# Surrogate-model predictions for known or invented materials (not calculations)

Na2Ti3O7 in P21/m
functional: ML-DFT (r2SCAN)
valence-band separation Ev1 − Ev2: 0.002 eV

nickel iron fluoride (Ni2FeF6) in P2/m
functional: ML-r2SCAN+U
splitting between the top valence band and the next same-spin band: 0.980 eV

Hf-Ga-Fe-Rh compound HfGa4Fe4Rh5 in Immm
functional: ML-DFT (r2SCAN)
opaque-surface solar absorptance α_sol: 43.0 %

Cr(SO4)F in C2/c, at 300 K
functional: ML-r2SCAN+U
median group speed of heat-conducting phonon modes: 3.57 km s⁻¹

copper zinc chromium sulfide (Cu3ZnCr8S16) in R3m
functional: ML-DFT (r2SCAN)
P(EF): 87 %

cesium cadmium indium sulfide (CsCdInS3) in P-1
functional: ML-r2SCAN+rVV10
compressional wave velocity: 2.98 km s⁻¹

C7H8O2 in P2_1/c
functional: ML-r2SCAN+rVV10
effective mass of electrons along the crystallographic c axis: 4.7 m_e

VCl2OF9 in P2_12_12_1
functional: ML-DFT (r2SCAN)
valence-band separation Ev1 − Ev2: 0.001 eV